At the ML-r2SCAN level, a (110)-oriented surface of Cs₂NaRhCl₆ (Fm-3m) shows an E_vac − E_VBM of 6.21 eV.
At the ML-r2SCAN level, BaAcGaTiO₆ (F-43m) shows an electronic part of the relative permittivity (εel) of 5.02.
According to ML-r2SCAN, a film of Sr₃Ir on a-HfSiO₄ (remark: a learned potential made the glass; this method failed a lab check) has an eWF of 3.66 eV.
According to ML-r2SCAN, Ti2Pd9Ag (P213) has a plasma frequency of 3.02 eV.